| Compound | Symmetry | Case | Theory | Remark | Result |
|---|---|---|---|---|---|
| Co6N12Pb | Im-3 | - | ML-r²SCAN | - | shear modulus 96 GPa |
| BiCoSeO6 | P-31c | (10-10) surface, from the bulk band edges | ML-HSE06 | - | ionization potential 7.36 eV |
| Fe | Pm-3n | dilute solid solution of silicon | ML-r²SCAN | - | heat of solution from its element -0.96 eV |
| hcp Tl(10-10)/CaFe2O4-type SrIn2O4(100) interface | - | - | ML-r2SCAN+rVV10 with HSE06 band edges | this method failed a lab check | electron barrier 0.46 eV |
| Pb3EuRhO6 | R-3c | - | ML-r²SCAN | - | bulk modulus 83 GPa |
| Al2S4Zn | Fd-3m | nickel substituting for aluminum | ML-r2SCAN with HSE06 band edges | further charges may be stable | transition level above valence band (0/-1) 1.21 eV |
| Rh(110)/1L-MoSi2N4 junction | - | - | ML-r2SCAN+rVV10 | - | unrelaxed work of separation 0.82 J/m² |
| Ni2PdTa | Fm-3m | - | ML-r²SCAN | - | resistivity at 300 K 19.5 μΩ cm |